| Crystal | Symmetry | Method | States at the Fermi level [per eV per atom] |
|---|---|---|---|
| CaY₇ | Fm3̄m, No. 225 | ML-r²SCAN | 0.98 |